Learned estimates of DFT results for real and hypothetical materials

We ran ML-r2SCAN+rVV10 with HSE06 band edges on a Mn atom occupying a Mg lattice site (MnMg) in ordered Mg0.75Zn0.25Te (space group P-43m, #215) (in the growth limit that most favours this defect) (remark: further charges may be stable) and found that its formation energy at the VBM for charge state 0 is -0.02 eV.
When a N atom occupying an O lattice site (NO) in titanite-type CaAlSiO4F (in the growth limit that most favours this defect) is calculated with ML-r2SCAN with HSE06 band edges (remark: further charges may be stable), the formation energy at the VBM for charge state 0 is 2.67 eV.
When Se vacancy in Na6TaNbSe8 (space group F-43m) (in the growth that favours it most) is calculated with ML-r2SCAN with HSE06 band edges (remark: further charges may be stable), the formation energy at the VBM for charge state 0 is 2.45 eV.
We ran ML-r2SCAN with HSE06 band edges on a Si interstitial (Si_i) in Pm2SiO5 (space group Pnnm, #58) (in the growth limit that most favours this defect) (remark: further charges may be stable) and found that its formation energy at the VBM for charge state 0 is 4.75 eV.
We ran ML-r2SCAN with HSE06 band edges on an O atom occupying a Se lattice site (OSe) in scandium(III) selenide (Sc2Se3) (space group C2/m, #12) (in the growth limit that most favours this defect) (remark: further charges may be stable) and found that its formation energy at the VBM for charge state 0 is 0.93 eV.
We ran ML-r2SCAN with HSE06 band edges on a Co atom occupying a Ga lattice site (CoGa) in ordered In0.25Ga0.75P (space group P-43m, #215) (in the growth limit that most favours this defect) (remark: further charges may be stable) and found that its formation energy at the VBM for charge state 0 is 1.78 eV.
We ran ML-r2SCAN with HSE06 band edges on Nb on Ca's site in Ba3CaSi2 (space group Ibam) (in the growth that favours it most) (remark: further charges may be stable) and found that its formation energy at the VBM for charge state 0 is 1.03 eV.
When a Fe atom occupying a Rh lattice site (FeRh) in Sr3InRhO6 (space group R-3c, #167) (in the growth limit that most favours this defect) is calculated with ML-r2SCAN with HSE06 band edges (remark: further charges may be stable), the formation energy at the VBM for charge state 0 is 0.28 eV.
We ran ML-r2SCAN with HSE06 band edges on a Cr atom occupying a Zn lattice site (CrZn) in ordered ZnSe0.5S0.5 (space group R3m, #160) (in the growth limit that most favours this defect) (remark: further charges may be stable) and found that its formation energy at the VBM for charge state 0 is 0.96 eV.
When a N vacancy defect (VN) in BeMg2N2 (space group P-3m1, #164) (in the growth limit that most favours this defect) is calculated with ML-r2SCAN with HSE06 band edges (remark: further charges may be stable), the formation energy at the VBM for charge state 0 is 2.19 eV.
We ran ML-r2SCAN with HSE06 band edges on a Cl atom occupying a S lattice site (ClS) in SrSc2S4 (space group Pnma, #62) (in the growth limit that most favours this defect) (remark: further charges may be stable) and found that its formation energy at the VBM for charge state 0 is 0.76 eV.
When K on Ba's site in Ba2BiInSe5 (space group Cmc21) (in the growth that favours it most) is calculated with ML-r2SCAN+rVV10 with HSE06 band edges (remark: further charges may be stable), the formation energy at the VBM for charge state 0 is 0.87 eV.